ML-DFT-r2SCAN gives Ta$_9$Co$_3$Ge$_4$Pd$_4$ [P$\bar{3}$1m, No. 162] an interband part of Im ε(ω) at a photon energy of 2 eV of 23.5. ML-DFT-r2SCAN predicts that FeNiIr3Rh3 [Cmcm] has an interband part of Im ε(ω) at a photon energy of 2 eV of 38.2. ML-DFT-r2SCAN predicts that Li$_2$PtSi$_3$ [P6$_3$/mmc, No. 194] has an interband part of Im ε(ω) at a photon energy of 2 eV of 15.6. ML-DFT-r2SCAN predicts that Ca$_5$Lu$_2$Al$_{13}$Ga$_4$ [P$\bar{4}$2$_1$m, No. 113] has an interband part of Im ε(ω) at a photon energy of 2 eV of 29.0.